Estimates, from a fitted model

For each compound: ML-estimated bandgap [eV]; ML-estimated average atomic volume [Å³/atom]; ML-estimated thermal conductivity k [W/(cm K)]; ML-estimated energy of formation [eV/atom]
CsTl2Cl6 3.2 31.5 0.0053 -1.20
LiCoS2 0.9 15.66 0.056 -0.88
Cs0.1K0.9Fe2As2 0.38 21.2 0.0283 -0.37
Ag5CsO3 1.7 20.0 0.0081 -0.42
Li3SnBiS5 1.7 20.6 0.0096 -0.92
Ge4Ag10O13 1.7 14.32 0.0128 -0.94
CoHfDyBa2Te7 0.34 31.7 0.00473 -1.27
SrH1.94Re0.06 2.5 15.16 0.0285 -0.57
Sc5BaKO9 5.0 13.51 0.0279 -3.62
Cd0.58Hg0.42Te 0.52 33.8 0.0105 -0.36
Sr1.8In4.2SbP5 0.9 26.0 0.0187 -0.61
Rb1.96Cs0.04SnCl6 4.5 28.9 0.0093 -1.76
Nb2SnRb2Se11 1.3 29.1 0.0065 -0.76
Cs3Ca4C3O9F5 (P63mc) 6.7 15.90 0.0119 -2.83
Sn4Ca13Ge6As18 0.9 25.2 0.0158 -0.81
Ga2Li2SiS6 (Fdd2) 4.1 20.6 0.0233 -1.12
InY3S6 2.3 23.4 0.0178 -1.96
MgAs2 (P41212) 1.6 24.3 0.0367 -0.42
Co4Mg2HfO10 1.9 9.56 0.052 -2.14
Ga4MgSb4Se 1.0 27.9 0.052 -0.38
ZnSc2S1.79Se2.21 1.6 22.3 0.0264 -1.71
V0.6P0.4F5 4.1 14.06 0.0125 -2.70
ordered Mg0.5Cd0.5Se (Pmc21) 2.8 26.9 0.0344 -1.08
FePb3S5 0.77 24.4 0.0085 -0.47